- Cu3ZnO4 (P-43n): ML-r²SCAN + SOC valence-band spin splitting 0.0 meV
- Cs$_{8}$HfMo$_{9}$Pb$_{3}$W$_{3}$O$_{48}$ (#12): ML-r²SCAN + SOC valence-band spin splitting 0.0 meV
- Ga12O17 (P63mc): ML-r²SCAN + SOC valence-band spin splitting 0.0 meV
- CsAuH$_{4}$ (#15): ML-r²SCAN + SOC valence-band spin splitting 0.0 meV
- CsRbGeTe$_{3}$ (#12): ML-r²SCAN + SOC valence-band spin splitting 0.0 meV
- SrBi$_{2}$(SO$_{3}$)$_{4}$ (#2): ML-r²SCAN + SOC valence-band spin splitting 0.0 meV
- In$_{3}$VO$_{7}$ (#20): ML-r²SCAN + SOC valence-band spin splitting 0.1 meV
- LiLaI$_{4}$ (#10): ML-r²SCAN + SOC valence-band spin splitting 0.0 meV
- Sr2IrTaO6 (C2/m): ML-r²SCAN + SOC valence-band spin splitting 0.0 meV
- La6RhCl11 (#36): ML-r²SCAN + SOC valence-band spin splitting 3.2 meV
- BaIn$_{2}$Te$_{4}$ (#125): ML-r²SCAN + SOC valence-band spin splitting 0.0 meV
- SrAl$_{2}$TiO$_{6}$ (#146): ML-r²SCAN + SOC valence-band spin splitting 4.3 meV
- CsSe$_{2}$IO$_{8}$ (#12): ML-r²SCAN + SOC valence-band spin splitting 0.0 meV
- CsGeB3O7 (Pna21): ML-r²SCAN + SOC valence-band spin splitting 0.2 meV
- Ra2In3Si3AsO15 (C2/m): ML-r²SCAN + SOC valence-band spin splitting 0.0 meV
- Ca2SbAt (R-3m): ML-r²SCAN + SOC valence-band spin splitting 0.0 meV